Properties predicted by machine learning for real and hypothetical materials (not simulated directly):

[ML-r2SCAN+rVV10 shifted to the HSE06 gap] Na3Ca3InSb4 (P212121): double refraction for 589 nm light = 0.244
[ML-r2SCAN+rVV10 shifted to the HSE06 gap] Bi2 Se4 Sn1 (#166): double refraction for 589 nm light = 0.52
[ML-r2SCAN+rVV10 shifted to the HSE06 gap] C20H24N8Sb6As6 (#2): double refraction for 589 nm light = 0.58
[ML-r2SCAN+rVV10 shifted to the HSE06 gap] InAt (Cmcm): double refraction for 589 nm light = 0.78
[ML-r2SCAN+rVV10 shifted to the HSE06 gap] Cs2PuI6 (P-3m1): double refraction for 589 nm light = 0.176
[ML-r2SCAN shifted to the HSE06 gap] Al7Bi2P7O31 (P-4): double refraction for 589 nm light = 0.0120
[ML-r2SCAN+U shifted to the HSE06 gap] Bi2 Cs1 O12 P3 (#14): double refraction for 589 nm light = 0.052
[ML-r2SCAN shifted to the HSE06 gap] F9 Pd1 Rb3 Zn2 (#164): double refraction for 589 nm light = 0.0053
[ML-r2SCAN+U shifted to the HSE06 gap] As1 Co1 Mn5 O17 Sr3 (#12): double refraction for 589 nm light = 0.26
[an ML model of an independent-particle absorption spectrum (r2SCAN, shifted to HSE06's gap)] ordered AgTe0.5S1.5 (#156): double refraction for 589 nm light = 0.47
[ML-r2SCAN shifted to the HSE06 gap] O6 Pu1 Sn2 (#12): double refraction for 589 nm light = 0.100
[ML-r2SCAN+rVV10 shifted to the HSE06 gap] Ag3 Cs3 S8 Ta2 (#5): double refraction for 589 nm light = 0.097